These calculated values have been blurred a little, so none is exact.

The segregation energy from bulk InP for O in place of As or P at the interface of In0.5Al0.5As on InP(001) (1.43×10¹⁴ per cm²), according to approximate HSE, is -0.4 eV.
For Cu as an interstitial at the interface of InAs on GaSb(001) (1.33×10¹⁴ per cm²), approximate HSE gives the segregation energy from bulk GaSb as about -0.1 eV.
According to approximate HSE, the segregation energy from bulk Si for Br in an interfacial interstitial site of the Si-on-Si0.75Ge0.25(001) heterostructure (1.66 × 10¹⁴ atoms per square centimeter) (remark: the alloy is an ordered stand-in) equals -0.06 eV.
Method: approximate HSE; property: segregation energy from bulk Ge; structure: substitutional Zn on Ge or Si sites at the Ge/Si0.25Ge0.75(001) interface (1.59 × 10¹⁴ atoms per square centimeter) (remark: the alloy is an ordered stand-in); value: about 0.12 eV.
If you need the segregation energy from bulk Ge for interstitial chlorine at the interface of germanium grown on (110)-oriented silicon (1.59 × 10¹⁴ atoms per square centimeter) (remark: another sort of site lies lower), approximate HSE gives 0.00 eV.
In the approximate HSE description of F in an interfacial interstitial site of the Si-on-Si0.75Ge0.25(001) heterostructure (1.66 × 10¹⁴ atoms per square centimeter) (remark: the alloy is an ordered stand-in), the segregation energy from bulk Si is about -0.03 eV.
The table lists the approximate r²SCAN segregation energy from bulk Si for F as an interstitial at the interface of Si0.75Ge0.25 on Si(001) (1.69×10¹⁴ per cm²) (remark: the alloy is an ordered stand-in) as -0.06 eV.
The approximate r²SCAN value of the segregation energy from bulk GaN for F as an interstitial at the interface of Al0.25Ga0.75N on GaN(0001) (2.85×10¹⁴ per cm²) is -0.17 eV.
